Task: estimate the ML-r²SCAN result for Nb$_{4}$Ru$_{5}$(110) surface (I4/mmm, #139).
Answer: work function 4.39 eV

Task: estimate the ML-r2SCAN+rVV10 result for Pd$_{5}$Nb$_{9}$Zr$_{6}$S$_{30}$(112) surface (P-4m2, #115).
Answer: work function 5.03 eV

Q: What does ML-r2SCAN+rVV10 give for the (10-12) surface of Th2CSi (P63/mmc)?
A: The work function is 2.87 eV.

Q: What does ML-r2SCAN+rVV10 give for Sn$_{6}$RhTe$_{8}$(11-21) surface (P-3, #147)?
A: The work function is 4.63 eV.

Q: What does ML-r2SCAN+rVV10 give for Ni$_{12}$Y$_{2}$As$_{7}$(10-10) surface (P-6, #174)?
A: The work function is 4.33 eV.

Task: estimate the ML-r²SCAN result for ZnNiSr(10-11) surface (P-6m2, #187).
Answer: work function 2.97 eV

Task: estimate the ML-r²SCAN result for MnVSi$_{4}$(10-1) surface (C2/m, #12).
Answer: work function 4.48 eV

Q: What does ML-r2SCAN+rVV10 give for the (010) surface of La3Co4Ge4 (Immm)?
A: The work function is 3.57 eV.

Task: estimate the ML-LDA result for Bi$_{12}$Ti$_{9}$As$_{10}$N(201) surface (P4$_{2}$/mnm, #136).
Answer: work function 4.36 eV

Task: estimate the ML-r2SCAN+rVV10 result for Al$_{10}$Sb$_{5}$Pt$_{6}$(11-1) surface (C2/c, #15).
Answer: work function 4.56 eV

Task: estimate the ML-r²SCAN result for Cu$_{2}$La$_{5}$Ge(111) surface (I4/mcm, #140).
Answer: work function 2.76 eV

Q: What does ML-r²SCAN give for TiTh$_{2}$(001) surface (I4/mcm, #140)?
A: The work function is 3.38 eV.

Task: estimate the ML-LDA result for Pd$_{2}$MgSr(0001) surface (R-3m, #166).
Answer: work function 2.36 eV

Q: What does ML-r²SCAN give for GaNb$_{6}$Ti$_{2}$(311) surface (Fm-3m, #225)?
A: The work function is 3.80 eV.

Q: What does ML-r²SCAN give for the (101) surface of NbFe2B (Pnma)?
A: The work function is 3.97 eV.

Q: What does ML-r²SCAN give for the (10-12) surface of LaScPt2Si2 (P-3m1)?
A: The work function is 3.66 eV.